Values estimated by a neural network for known or invented materials

We ran ML-r2SCAN+rVV10 on amorphous In6As48Sb46 (remark: a learned potential made the glass) and found that its energy of formation is 0.07 eV per atom.

When AuRb2Ag3P2 (Cmc21) is calculated with ML-r2SCAN+rVV10, the bulk modulus is 34.3 GPa.

When Lu8Al7CoO24 (Cmcm) is calculated with ML-DD-r2SCANH with spin-orbit coupling, the predicted band-gap energy is 5.42 eV.

When a Ta2B/AlSb(001) Schottky junction is calculated with ML-r²SCAN, the interfacial energy per unit area (γ_int) is 1.48 J m⁻².

We ran ML-r²SCAN on a TaPt3/Si(001) Schottky junction, with Zn segregated at the interface and found that its interfacial energy per unit area (γ_int) is 0.36 J m⁻².

When amorphous La63Hf37 oxide is calculated with ML-r2SCAN+rVV10 (remark: a learned potential made the glass), the Young's modulus E is 96 GPa.

We ran ML-r²SCAN on BaZn6S4O3 (R3) (remark: without LO-TO splitting) and found that its highest phonon wavenumber at q = 0 (without LO–TO splitting) is 564 cm-1.

When Sr7Mg15AgCl45 (Aea2) is calculated with ML-HSE06, the predicted band-gap energy is 5.24 eV.

When the cubic CaTe(100)/cubic Si(110) heterointerface, lattice match 2 is calculated with ML-r2SCAN+rVV10 with HSE06 band edges, the valence band lineup (CaTe measured from Si) is -0.78 eV.

When As on Ge's site in BaGeO3 (R-3m) (in the growth that favours it most) is calculated with ML-r2SCAN with HSE06 band edges (remark: further charges may be stable), the formation energy with the Fermi level at midgap is -0.06 eV.

When amorphous Ga7Si23Se49S21 is calculated with ML-HSE06 (remark: a learned potential made the glass), the predicted E_g (without band tails) is 2.80 eV.

We ran ML-r2SCAN+rVV10 with HSE06 band edges on single-layer MoTe2 in contact with Al(100) (remark: this method failed a lab check) and found that its E_c − E_F at the interface is 0.63 eV.

When Ti2Ge3 (Pmmn) is calculated with ML-r²SCAN, the elastic shear modulus is 79 GPa.

We ran ML-r²SCAN on the interface between largely disordered AgY and a-Al2O3, with 2 interfacial O atoms per nm² (remark: a learned potential made the glass; this method failed a lab check) and found that its metal gate effective work function is 3.30 eV.

We ran ML-r2SCAN+rVV10 on a neutral H vacancy in N6H8CoO4 (C2/c) (H-rich) and found that its formation energy is 1.76 eV.

When KP(NH3) (Cm) is calculated with ML-HSE06, the predicted band-gap energy is 3.74 eV.

We ran ML-r2SCAN with HSE06 band edges on Y(i) in yttrium niobate (YNbO4) (C2/c) (at the defect's most favorable μ limit) (remark: further charges may be stable) and found that its formation energy with the Fermi level at midgap is 2.12 eV.

When the junction between In0.375Al0.625As0.625P0.375 and Si, coherently strained to (001)-oriented Si0.25Ge0.75 is calculated with ML-HSE06 + spin-orbit coupling (remark: this method failed a lab check), the valence band lineup (In0.375Al0.625As0.625P0.375 measured from Si) is -0.18 eV.

When the (001) surface of Mg3Ga2Se6 (C2) is calculated with ML-r2SCAN+D4, the ionization potential is 6.05 eV.

When neutral Va(Si) in IrSiS (P21/c) (Si-rich regime) is calculated with ML-r2SCAN+rVV10, the formation energy is 4.44 eV.

When CaFe2GeC(1 1 0) surface (Cmcm) is calculated with ML-r²SCAN, the workfunction is 2.75 eV.

We ran ML-HSE06 on Zn3PoTe2Se3(02-21) surface (R-3) (from the bulk band edges) and found that its ionization potential is 5.65 eV.

When MgAlSbSe (R3m) is calculated with ML-r²SCAN, the isotropic average of the lattice thermal conductivity tensor at 300 K without isotopic disorder (phonon Boltzmann equation, r2SCAN meta-GGA) is 17.8 W m-1 K-1.

We ran ML-r2SCAN+rVV10 on K2YGaBr6 (R3) and found that its bulk modulus is 15.6 GPa.

When amorphous In49Zn21Sn17Ga13 oxide is calculated with ML-r²SCAN (remark: a learned potential made the glass), the dielectric constant κ (static) is 15.1.

When the (1-10) surface of YB3O6 (P1) is calculated with ML-RPBE, the ΔE_O (RPBE) is 2.72 eV.

When Cd on Ag's site in SrAg2SiS4 (I222) is calculated with ML-HSE06 (remark: further charges may be stable), the transition level ε(0/−) measured from the VBM is 1.24 eV.

We ran ML-HSE06 + spin-orbit coupling on Al0.25Ga0.75As/Si0.125Ge0.875 on Si0.625Ge0.375(001) (remark: this method failed a lab check) and found that its conduction band lineup (Si0.125Ge0.875 measured from Al0.25Ga0.75As) is -0.08 eV.

We ran an ML model of the study of a defect (r2SCAN+rVV10, against HSE06's band edges) on H(i) in Zn2CdTe2Se (Cmc21) (remark: further charges may be stable) and found that its E_f(defect) at E_F = (E_V + E_C)/2 for the most favorable chemical potentials is 2.03 eV.

When Cr3NiP2 (Pmc21) is calculated with ML-r²SCAN, the electron-phonon resistivity at 300 K is 123 micro-ohm cm.

We ran ML-r²SCAN on the (111) surface of Ni3Mg (I4/mmm) and found that its surface energy γ is 1.90 J m⁻².

We ran ML-r2SCAN+rVV10 on 2L-Nb2AgS4 (remark: this method failed a lab check) and found that its interfacial work of separation is 0.406 J m⁻².